Neural-network predictions (not simulated directly)

AgBi2NbO4(WO3)2(01-1) surface [P-1, triclinic] by ML-r2SCAN meta-GGA → surface energy 0.62 J/m2
InAs/Hg0.125Cd0.8125Mg0.0625S0.9375Se0.0625 heterojunction grown on GaSb(110) by ML-HSE06 + spin-orbit coupling (remark: this method failed a lab check) → conduction band offset (second layer relative to the first layer) 0.21 eV
β-(Al0.625Ga0.375)2O3/β-Al0.25In0.25Ga1.5O3 heterojunction grown on β-AlGaO3(010) by an ML model of a dielectric-dependent hybrid + spin-orbit coupling (remark: this method failed a lab check) → conduction band offset (second layer relative to the first layer) -1.43 eV
intermetallic NiPt4Au4 [F-43m, cubic] by ML-r2SCAN+rVV10 → rigidity modulus 40.9 GPa
Mg8Zn2CuRuPt [Pmmm] by ML-r2SCAN meta-GGA → predicted E_g 0.00 eV
Co(0001) on Ti-ended Ti3SiC2(0001) (312 MAX structure) by ML-r2SCAN+rVV10 (remark: this method failed a lab check) → interfacial work of separation 4.95 J/m2
silver calcium gallium selenide AgCaGaSe3 [Cm, monoclinic], silver monovacancy (V_{Ag}) by ML-HSE06 hybrid DFT (remark: further charges may be stable) → transition level ε(0/-1) measured from the VBM 0.12 eV
ordered Rb0.5K0.5Si3As3 [Pm, monoclinic] by ML-r2SCAN+rVV10 → effective mass of electrons 0.47 m_0
intermetallic TaNb2Bi(001) surface [P42/mmc, tetragonal] by ML-r2SCAN meta-GGA → surface energy 1.89 J/m2
CaSi7As10 [P1, triclinic] by ML-GW (G0W0@r2SCAN) → predicted E_g 1.31 eV
lithium indium chromium oxide LiInCr2O8 [C2/m, monoclinic], (11-2)-oriented surface, from the bulk band edges by ML-HSE06 hybrid DFT → ionization potential (IP) 9.05 eV
PNiFe2N [P4/mmm, tetragonal] by ML-r2SCAN meta-GGA → E_f -0.17 eV/atom
mercury beryllium telluride HgBe2Te3 [Cc, monoclinic] by ML-HSE06 with spin-orbit coupling → predicted E_g 1.92 eV
CaGdNiCr [F-43m] by ML-r2SCAN meta-GGA → E_f 0.05 eV/atom
film of ZnO(10-10) on IrGe4(0001) by ML-r2SCAN+rVV10 (remark: this method failed a lab check) → interfacial work of separation 1.69 J/m2
MgGa2Se4 (magnesium gallium selenide) [Pm, monoclinic] by ML-r2SCAN+rVV10 → predicted E_g 1.04 eV